Formula & Symmetry & System & Functional & Remark & Result \\
\hline
Ca2Ni3In5 & Cmc21 & - & ML-DFT-r2SCAN & - & bulk-to-shear modulus ratio 2.45 \\
Bi$_3$Sc$_5$Mg$_{12}$Sb$_8$As$_5$ & C2, monoclinic & - & ML-DFT-r2SCAN & - & universal anisotropy index (5G_V/G$_R$ + K$_V$/K$_R$ − 6) 0.282 \\
ZnCN$_2$ & I$\bar{4}$2d, tetragonal & Si$_{\mathrm{N}}$ & ML-r2SCAN with HSE06 band edges & further charges may be stable & transition level ε(0/-1) measured down from the CBM 2.04 eV \\
Au$_2$PtAl$_7$La & Iba2, orthorhombic & - & ML-DFT-r2SCAN & - & cohesive energy (E$_{coh}$) 4.46 eV per atom \\
Ga$_2$Au$_2$La & I4/mmm, tetragonal & - & ML-DFT-r2SCAN & - & −ε$_1$/ε$_2$ at 633 nm 0.38 \\
ordered Nd$_3$GaNiAg$_2$Se$_{0.5}$S$_{7.5}$ & P6$_3$, hexagonal & - & ML-DFT-r2SCAN & - & bulk-to-shear modulus ratio 2.28 \\
Fm-3m Li2Te(110) on P63/mmc MoS2(0001) & - & - & ML-r2SCAN+rVV10 & - & interfacial dipole energy -0.12 eV \\
P$_2$O$_3$ & Iba2, orthorhombic & - & ML-r2SCAN+U & - & stiffness matrix element C$_{44}$ 8.4 GPa \\